Surrogate-model predictions

[estimated HSE06] HfO₂ (hafnium oxide) [Pca2₁], (Crᵢ + As_{O}) complex: binding energy E_b (positive = bound) for (As_{O}–Crᵢ)× formed from As_{O}′ + Crᵢ• = 0.9 eV
[ML-estimated HSE06] 4H-silicon carbide [P6₃mc], (Va_{C} + P_{C}) complex: binding energy E_b (positive = bound) for p-type limit, E_F = E_v = -0.5 eV
[estimated HSE06] wurtzite gallium nitride, (Te_{N} + Sn_{Ga}) complex: binding energy E_b (positive = bound) for p-type limit, E_F = E_v = -0.94 eV